Estimated by a model fitted to DFT

Q: What does ML-HSE06 give for the Ta_Mo-Cl_i complex in molybdenite (MoS2) (P63/mmc)?
A: The energy gain upon Ta_Mo(-1) + Cl_i(0) → Ta_Mo–Cl_i(-1) is 0.35 eV.

Q: What does ML-estimated HSE06 give for migration of interstitial titanium in GaN (P63mc) (wurtzite, charge +1)?
A: The rate-limiting migration barrier is 1.89 eV.

Task: estimate the ML-r2SCAN result for As_C bound to a nearest-neighbour C vacancy [+1] in SiC (3C).
Answer: rate-limiting migration barrier 5.7 eV

Task: estimate the ML-estimated HSE06 result for the In_Be substitutional defect directly beside a single Fe atom replacing Be in wurtzite BeO.
Answer: binding energy in the neutral charge state 1.23 eV

Task: estimate the ML-HSE06 result for a nearest-neighbor pair of an extra, interstitial C atom and substitutional Zn on the Ga sublattice in zinc-blende GaSb.
Answer: neutral-state association energy 0.31 eV

Task: estimate the surrogate HSE06 result for N occupying one As site in the first coordination shell of an interstitial F atom in zinc-blende GaAs.
Answer: binding energy for E_F pinned at mid-gap 0.34 eV

Q: What does estimated HSE06 give for Sc at a Hf site beside a N atom occupying an O site in monoclinic HfO2 (P21/c) (remark: shallow levels aren't counted)?
A: The (+3/+2) level measured from the valence band maximum is 1.5 eV.

Task: estimate the estimated HSE06 result for an interstitial Li atom paired with the Bi-on-Ge substitution at nearest-neighbour distance in germanium.
Answer: binding energy (positive if they attract) (Bi_Ge(+1) + Li_i(+1) + 2 e⁻ → Bi_Ge–Li_i(0)) 0.06 eV